Estimates, from a fitted model

For each compound: ML-estimated elastic constant C12 [GPa]; ML-estimated room-temperature thermal conductivity [W/mK]
Cd0.25Pd0.75: 140 65
Cs3 Dy2 H9: 10.0 1.96
Ga0.85In0.15P [F-43m]: 58 21.6
CsPI4: 6.6 0.398
Mn1 Sn1: 34.2 8.5
NdCo10V2: 119 13.6
Nb0.7Mn0.3: 137 22.5
Cl2 O6 Sr1: 18.0 1.69
Br2 K1 Rb1: 6.0 2.06
Cr0.88Hf0.12: 106 23.0
Mn0.8Ni0.2 [Fm-3m]: 80 15.0
Ba3 N2: 24.6 1.12
InSe2: 25.2 1.46
Fe5 La3 O12: 107 4.32
B2 O8 Pd2 Sr1 [R-3]: 72 5.2
Co0.97Si0.03: 161 83
Ho1 O11 Ti2 V1 Yb2: 92 2.27
SiAs0.97P0.03: 26.1 16.4
Sc2Ag3Br9: 17.8 0.475
CaCrRh6: 133 29.2
As1 Mo1 Nb1: 163 11.7
Ge1 O8 W2: 54 3.66
Hf0.99Cr2.01: 33.5 9.6
Ta0.8W0.2: 168 45.8
FeRh3: 181 48.4
SnPNi2: 102 32.7
P4 Sn3 [P63/m]: 29.0 3.77
InAgCo2Fe4O10: 138 4.46
Ag1 Co1 [Pm-3m]: 103 48.9
Fe3Rh2(SiO4)3: 123 3.71
Mo0.9Fe0.1: 154 29.1
Rh3 Sb7: 62 6.9